Learned estimates of DFT results for real and hypothetical materials:

[ML-r2SCAN+rVV10] monolayer α-In2Se3 (octahedral In down) on Bi(01-12): unrelaxed work of separation = 0.38 J/m²
[ML-r2SCAN+rVV10] Tl (10-10)–ML HfSe2 interface: unrelaxed work of separation = 0.48 J/m²
[ML-r2SCAN+rVV10] monolayer WSe2 on Pt(100): unrelaxed work of separation = 1.27 J/m²
[ML-r2SCAN+rVV10] Ti2CCl2–ML PtTe2 interface: unrelaxed work of separation = 0.22 J/m²
[ML-r2SCAN+rVV10] monolayer α-In2Se3 (tetrahedral In down) on IrTe2: unrelaxed work of separation = 0.28 J/m²
[ML-r2SCAN+rVV10] NiTe2–ML MoSi2N4 interface: unrelaxed work of separation = 0.29 J/m²
[ML-r2SCAN+rVV10] In (001)–ML WSSe (S side down) interface: unrelaxed work of separation = 0.39 J/m²
[ML-r2SCAN+rVV10] monolayer Bi2Te3 on In(001): unrelaxed work of separation = 0.42 J/m²
[ML-r2SCAN+rVV10] monolayer TiS3 on Mo(111): unrelaxed work of separation = 5.39 J/m²
[ML-r2SCAN+rVV10] monolayer PtS2 on Pt3Sn(111): unrelaxed work of separation = 1.21 J/m²
[ML-r2SCAN+rVV10] monolayer BiOCl on Fe(110): unrelaxed work of separation = 0.65 J/m²
[ML-r2SCAN+rVV10] monolayer PtS2 on Ca2N: unrelaxed work of separation = 2.19 J/m²